Estimates, from a fitted model

The material of interest, the Pd-Pt-Au-Sn compound Pd2.612Pt0.4Au0.068Sn0.92, has an ML-estimated Debye θ of 283 K.
The material of interest, Sr3Cr2(SiO4)3, has an ML-estimated Debye θ of 542 K.
The material of interest, the Ba-Rh-Au compound BaRhAu2, has an ML-estimated Debye θ of 177 K.
The material of interest, INiP, has an ML-estimated Debye θ of 307 K.
The material of interest, the La-Pd compound La3Pd4, has an ML-estimated Debye θ of 180 K.
The material of interest, HoIr3C2, has an ML-estimated Debye θ of 331 K.
The material of interest, Tl(PdSe)2 (No. 139), has an ML-estimated Debye θ of 155 K.